# Properties predicted by machine learning for real and hypothetical materials (not simulated directly)

amorphous Sc0.73W0.27O1.9 by an ML model of a learned potential -> density 4.66 g/cm³
amorphous S0.52Sb0.18Si0.15Se0.15 by an ML model of a learned potential -> density 3.09 g/cm³
amorphous Si0.54La0.24Ta0.16Ti0.06O1.96 by an ML model of a learned potential -> density 4.22 g/cm³
amorphous GeAsSbSe (atomic ratio Ge:As:Sb:Se = 22:9:10:59) by an ML model of a learned potential -> density 4.43 g/cm³
amorphous As19Sb5Se52Te24 by an ML model of a learned potential -> density 4.79 g/cm³
amorphous aluminum germanium yttrium oxynitride (Al0.58Ge0.32Y0.1O1.166N0.329) by an ML model of a learned potential -> density 3.63 g/cm³
amorphous Si–Sr–O–N (33.6 at.% Si, 2.1 at.% Sr, 54 at.% O and 10.3 at.% N) by an ML model of a learned potential -> density 2.52 g/cm³
amorphous As48Al43Sr9 oxide by an ML model of a learned potential -> density 3.40 g/cm³
amorphous Ge12Te18S70 by an ML model of a learned potential -> density 3.03 g/cm³
amorphous Al51Ta49 oxynitride with 22% N by an ML model of a learned potential -> density 5.76 g/cm³
amorphous Si52Mg43Ti5 oxide by an ML model of a learned potential -> density 2.59 g/cm³
amorphous Y0.54Si0.31La0.15O1.66 by an ML model of a learned potential -> density 4.66 g/cm³
amorphous Si0.52Sc0.48O1.76 by an ML model of a learned potential -> density 2.92 g/cm³
amorphous Si65Al35 oxynitride with 28% N by an ML model of a learned potential -> density 2.67 g/cm³
amorphous silicon scandium strontium aluminum oxynitride (Si0.55Sc0.21Sr0.18Al0.06O1.064N0.414) by an ML model of a learned potential -> density 3.25 g/cm³
amorphous Ga56Si11Se33 by an ML model of a learned potential -> density 4.56 g/cm³